Machine-learning estimates, not calculations

[surrogate r2SCAN] GaN, W_Ga–V_Ga pair with charge 0, wurtzite: activation energy for migration = 2.99 eV
[ML-HSE06] c-Si, interstitial Fe atom as a nearest neighbour of a single N atom replacing Si (remark: shallow levels aren't counted): position of the 0/-1 level above the VBM = 1.1 eV